Surrogate-model predictions

[ML-predicted HSE06] cubic boron nitride, lithium–magnesium complex (Li_B–Mg_B): binding energy of the complex (positive = bound) for Li_B[+1] + Mg_B[0] -> (Li_B-Mg_B)[+1] = 1.67 eV
[ML-HSE06] beta-Ga2O3 (space group C2/m), interstitial Ga next to interstitial vanadium (V, which isn't a vacancy): binding energy of the complex (positive = bound) for Gaᵢ[+1] + vanadiumᵢ[0] -> (Gaᵢ-vanadiumᵢ)[+1] = 0.89 eV
[ML-estimated HSE06] zinc(II) oxide, sulfur–carbon complex (S_O–Cᵢ): binding energy of the complex (positive = bound) for S_O[0] + Cᵢ[+2] -> (S_O-Cᵢ)[+2] = 0.19 eV
[surrogate HSE06] c-indium sesquioxide, zinc–vacancy complex (Zn_In–V_In): binding energy of the complex (positive = bound) for Zn_In[−1] + V_In[+1] -> (Zn_In-V_In)[0] = 1.27 eV
[ML-HSE06] cadmium telluride, arsenic–beryllium complex (As_Cd–Be_Cd): binding energy of the complex (positive = bound) for neutral defects = 0.13 eV
[ML-estimated HSE06] 3C-silicon carbide, magnesium–phosphorus complex (Mg_Si–P_C): binding energy of the complex (positive = bound) for neutral defects = 2.43 eV
[ML-estimated HSE06] molybdenite (molybdenum(IV) sulfide) (space group No. 194), oxygen–oxygen complex (O_S–Oᵢ): binding energy of the complex (positive = bound) for O_S[0] + Oᵢ[0] -> (O_S-Oᵢ)[0] = 0.44 eV
[surrogate HSE06] monoclinic HfO2 (space group P21/c), La on Hf's site next to interstitial O: binding energy of the complex (positive = bound) for La_Hf[0] + Oᵢ[+2] -> (La_Hf-Oᵢ)[+2] = 0.96 eV
[ML-estimated HSE06] aluminum nitride, manganese–tin complex (Mn_Al–Sn_Al): binding energy of the complex (positive = bound) for Mn_Al[+1] + Sn_Al[+1] -> (Mn_Al-Sn_Al)[+2] = -0.43 eV
[ML-HSE06] silicon, gold–copper complex (Au_Si–Cuᵢ): binding energy of the complex (positive = bound) for Au_Si[−1] + Cuᵢ[0] -> (Au_Si-Cuᵢ)[−1] = 1.16 eV
[ML-predicted HSE06] ordered Hf₀.₅Zr₀.₅O₂ (space group No. 7), yttrium–beryllium complex (Y_Hf–Beᵢ), atomically ordered alloy: binding energy of the complex (positive = bound) for Y_Hf[−1] + Beᵢ[0] -> (Y_Hf-Beᵢ)[−1] = 0.2 eV
[ML-estimated HSE06] germanium, silver–nitrogen complex (Ag_Ge–Nᵢ): binding energy of the complex (positive = bound) for Ag_Ge[−1] + Nᵢ[0] -> (Ag_Ge-Nᵢ)[−1] = 1.12 eV
[ML-estimated HSE06] m-zirconium oxide, silicon–copper complex (Si_Zr–Cuᵢ): binding energy of the complex (positive = bound) for neutral defects = 1.36 eV
[estimated HSE06] theta-aluminium oxide (space group No. 12), silver–lithium complex (Ag_Al–Li_Al): binding energy of the complex (positive = bound) for E_F at the VBM = 0.4 eV
[estimated HSE06] rhombohedral perovskite lanthanum aluminum oxide, indium–tungsten complex (In_La–W_Al): binding energy of the complex (positive = bound) for In_La[0] + W_Al[−1] + e⁻ -> (In_La-W_Al)[−2] = 0.4 eV
[estimated HSE06] beta-silicon nitride, beryllium–carbon complex (Be_Si–C_N): binding energy of the complex (positive = bound) for Be_Si[0] + C_N[+1] + h⁺ -> (Be_Si-C_N)[+2] = 3.05 eV